Note: every value here is a machine-learned estimate of the named method's result; none was calculated or measured. Some random noise has been added.

The segregation energy per dopant atom obtained with ML-predicted r2SCAN for the PtSn2 (relaxed from COD 1539835)/Si(001) interface with substitutional Zn on the Si site (remark: an idealized interface) is -2.4 eV.
For the interfacial segregation energy (energy at the preferred interface site, taking the semiconductor interior as zero) of a single O interstitial at the interface of amorphous Ga0.7La0.3O1.5 on Si(001) (remark: an idealized interface; a learned potential made the glass), ML-predicted r2SCAN yields -0.96 eV.
Applied to the Pd interstitial sitting between the Cr3Si (A15) film and the Si(001) surface (remark: an idealized interface), ML-predicted r2SCAN gives the best-site segregation energy as -1.4 eV.
The ML-predicted r2SCAN number for the segregation energy (best interface site versus semiconductor bulk, negative values favour pile-up) of Ge at a site normally held by Si at the interface of amorphous Mg0.8Al0.2O1.1 on Si(001) (remark: an idealized interface; a learned potential made the glass) is about -0.1 eV.
Method: ML-predicted r2SCAN; property: interface segregation energy (lowest-energy interface site minus semiconductor bulk site); structure: an interstitial Mo atom at the interface that SiGe(001) forms with TiSi (remark: an idealized interface); value: about -2.1 eV.
Modelling an extra Zr atom between lattice sites at the interface of ZrIr3 on Si(111) (remark: an idealized interface) with ML-predicted r2SCAN, one finds that the interfacial segregation energy (energy at the preferred interface site, taking the semiconductor interior as zero) is about -3.1 eV.
The segregation energy (negative when the best interface site is more stable than a site inside the semiconductor) obtained with ML-predicted r2SCAN for Te substituting for Si in the interfacial region of amorphous SiO2/Si(001) (remark: an idealized interface; a learned potential made the glass) is -0.82 eV.
Method: ML-predicted r2SCAN; property: best-site segregation energy (interface minus semiconductor interior); structure: B at an interstitial site at the interface that Si(110) forms with HfW2 (relaxed from COD 1538989) (remark: an idealized interface); value: about -3.4 eV.
For Li at an interstitial site at the junction of YNi (relaxed from COD 2106095) and Si(001) (remark: an idealized interface), we find the ML-predicted r2SCAN segregation energy (best interface site versus semiconductor bulk, negative values favour pile-up) to be -0.8 eV.
The ML-predicted r2SCAN functional places the interfacial segregation energy for Ca on Si(110) with the Sc interstitial at the interface (remark: an idealized interface) at about -0.90 eV.
Property: dopant segregation energy (best interface site relative to the semiconductor interior, negative if the interface is preferred); system: Ti at an interstitial site at the Cr/Si(111) interface (remark: an idealized interface); ML-predicted r2SCAN value: -2.4 eV.
We consider an interface between Ir2Si and Ge(111) containing N occupying one Ge site (remark: an idealized interface), for which the ML-predicted r2SCAN segregation energy (energy change on moving the dopant from inside the semiconductor to its most stable interface site) is -1.50 eV.
ML-predicted r2SCAN | substitutional Al at the interface of Ge(110) with an overlayer of PtSi (MnP type) (remark: an idealized interface) | interfacial segregation energy | -1.36 eV
In the ML-predicted r2SCAN description of the Zr_i defect at the interface of Si(110) with an overlayer of ZrVSi (relaxed from COD 9008332) (remark: an idealized interface), the segregation energy per atom (most stable interface position minus a position inside the semiconductor) is -2.25 eV.
Here the dopant segregation energy (best interface site relative to the semiconductor interior, negative if the interface is preferred) for a single Be atom replacing Ge at the interface of Ca5Si3 on Ge(111) (remark: an idealized interface) is given by ML-predicted r2SCAN as about -0.61 eV.
Within ML-predicted r2SCAN, the energy of segregation (dopant at the optimal interface site minus dopant in the semiconductor) for one P atom in place of a host Si atom at the Si(001) face beneath a layer of Ni2Ga3 (relaxed from COD 7221118) (remark: an idealized interface) comes to about -1.0 eV.
